Estimates for ideal, clean interfaces

R-3m PdCoO2(01-12) on I4/mmm In(001)
functional: ML-predicted r2SCAN+rVV10
interface separation energy: 1.61 J m⁻²

P-421c Pd4Se(001)/I4/mmm WSi2(001)
functional: ML-predicted r2SCAN+rVV10
interface separation energy: 4.5 J m⁻²

R-3m PdCoO2(01-12) on Pnma YCuS2(100)
functional: ML-predicted r2SCAN+rVV10
remark: this method failed a lab check: work of separation
interface separation energy: 1.57 J m⁻²

I4/mmm ZrH2(101)/Pm-3m YAg(100)
functional: ML-predicted r2SCAN+rVV10
interface separation energy: 2.12 J m⁻²